ML-DFT-r2SCAN gives Ba3Au9Sn2 (Immm) a shear modulus of 16.4 GPa.
ML-r2SCAN+rVV10 and HSE06 gives orthorhombic Ba5Fe4S11 (barium iron sulfide) (#31) an electronic permittivity of 5.69.
ML-r2SCAN+rVV10 gives Au (100) (Fm-3m) covered by Sn (101) (I4_1/amd), fit 2 (remark: this method failed a lab check) a work of separation of 1.93 J/m².
ML-DFT-HSE06 predicts that Y3Ga3Al2O12 (Ia-3d) has an electronic permittivity of 3.50.
ML-DFT-r2SCAN gives tetragonal CaBi2O4 (calcium bismuth oxide) (#139) an electronic permittivity of 6.21.
ML-r2SCAN+rVV10 gives bilayer Re3Se4Cl (remark: this method failed a lab check) a work of separation of 0.339 J/m².
ML-r2SCAN with hybrid band edges gives an a-Lu0.9B0.1O1.5/GaN gate stack (remark: a learned potential made the glass; this method failed a lab check) an electron barrier of 1.57 eV.
ML-DFT-r2SCAN gives the neutral v_V defect in trigonal V2Zn2Cr6C3 (vanadium zinc chromium carbide) (#150) (at the V-rich extreme) a formation energy of 3.38 eV.